# Neural-network predictions for possibly hypothetical materials (not first-principles results)

Calculations on Cs2Zn3SnP4 in Ibam, orthorhombic with ML-r2SCAN+rVV10 yield a bulk modulus of 37 GPa. Calculations on Na3Ga9Pd12Pt10Au6 in R3, rhombohedral with ML-r2SCAN meta-GGA yield a bulk modulus of 152 GPa. With ML-r2SCAN meta-GGA, we obtain for Sc10TeP6RhS3 in Pm, monoclinic a bulk modulus of 97 GPa. Calculations on BaEr2PtO5 in Pnma, orthorhombic with ML-r2SCAN meta-GGA yield a bulk modulus of 140 GPa.